Properties predicted by machine learning for known or invented materials

Compound & Theory & Specific interfacial energy [J m⁻²] \\
\hline
PtPb4 on Si(001), with segregated F & ML-r2SCAN meta-GGA & -0.18 \\
TiRe contact on Si(111), with F segregation & ML-r2SCAN meta-GGA & -0.70 \\